Machine-learning estimates, not calculations

Task: estimate the ML-estimated r²SCAN+rVV10 result for Cu (100) with a Zr3Te (100) overlayer.
Answer: work of separation 2.71 J/m²

Q: What does ML-estimated r²SCAN+rVV10 give for Pm-3m RuAl(100) on F-43m ScNiSb(110) (remark: this method failed a lab check: work of separation)?
A: The work of separation is 3.76 J/m².

Task: estimate the ML-estimated r²SCAN+rVV10 result for I4/mmm MoSi2(101) on I4/mmm VNi3(101).
Answer: work of separation 4.67 J/m²

Task: estimate the ML-estimated r²SCAN+rVV10 result for VTc (110) with a TaP (103) overlayer.
Answer: work of separation 4.16 J/m²

Q: What does ML-estimated r²SCAN+rVV10 give for ZnWO4 (110) with a BaS3 (100) overlayer?
A: The work of separation is 0.96 J/m².

Task: estimate the ML-estimated r²SCAN+rVV10 result for CuGaO2 (01-12) with a TlBiS2 (10-14) overlayer.
Answer: work of separation 0.66 J/m²

Q: What does ML-estimated r²SCAN+rVV10 give for CdAs2 (100) with a MnF2 (100) overlayer?
A: The work of separation is 0.39 J/m².

Task: estimate the ML-estimated r²SCAN+rVV10 result for AlAs (110) with a Li2Te (110) overlayer.
Answer: work of separation 0.38 J/m²

Q: What does ML-estimated r²SCAN+rVV10 give for Cmcm Y3Ge4(001) on P63/mmc Ti(10-10)?
A: The work of separation is 3 J/m².

Task: estimate the ML-estimated r²SCAN+rVV10 result for HgIn (01-12) with a TaO2 (101) overlayer.
Answer: work of separation 1.36 J/m²

Task: estimate the ML-estimated r²SCAN+rVV10 result for C2/m Ca3V2O8(100) on I-42d CaGeN2(100).
Answer: work of separation 1.94 J/m²

Task: estimate the ML-estimated r²SCAN+rVV10 result for Cu3Au (111) deposited on rutile-structured OsO2 (101) (remark: this method has passed no lab check, and failed one on pairs that react).
Answer: work of separation 1.93 J/m²

Task: estimate the ML-estimated r²SCAN+rVV10 result for P4/mmm MnAl(001) on Pa-3 CuS2(100).
Answer: work of separation 3.44 J/m²

Task: estimate the ML-estimated r²SCAN+rVV10 result for Cmcm Zr3AlN(021) on Pm-3m TbMg(100).
Answer: work of separation 2.74 J/m²

Q: What does ML-estimated r²SCAN+rVV10 give for AlSb (110) with a β-Co (100) overlayer (remark: this method failed a lab check: work of separation)?
A: The work of separation is 2.2 J/m².

Task: estimate the ML-estimated r²SCAN+rVV10 result for InAs (100) with a tetragonal GeO2 (100) overlayer.
Answer: work of separation 0.66 J/m²

Q: What does ML-estimated r²SCAN+rVV10 give for W2B (211) with a HfSi2 (001) overlayer?
A: The work of separation is 4.24 J/m².

Q: What does ML-estimated r²SCAN+rVV10 give for body-centered cubic W (100) with a NbIr3 (100) overlayer?
A: The work of separation is 5.99 J/m².

Q: What does ML-estimated r²SCAN+rVV10 give for Zr3Te (110) with an YPt3 (110) overlayer?
A: The work of separation is 5.86 J/m².

Task: estimate the ML-estimated r²SCAN+rVV10 result for Ag (100) with a ScSb (100) overlayer.
Answer: work of separation 1.65 J/m²

Q: What does ML-estimated r²SCAN+rVV10 give for Zn2PN3 (100) with a CdP2 (100) overlayer?
A: The work of separation is 1.01 J/m².

Q: What does ML-estimated r²SCAN+rVV10 give for Fm-3m Cu(110) on Fm-3m Cs2PtCl6(111) (remark: this method failed a lab check: work of separation)?
A: The work of separation is 0.85 J/m².

Task: estimate the ML-estimated r²SCAN+rVV10 result for PrHg (110) with a Pd (100) overlayer.
Answer: work of separation 3.82 J/m²

Q: What does ML-estimated r²SCAN+rVV10 give for Pt(001) on Ta-ended TaN(0001) (tungsten carbide structure) (remark: this method has passed no lab check, and failed one on pairs that react)?
A: The work of separation is 6.88 J/m².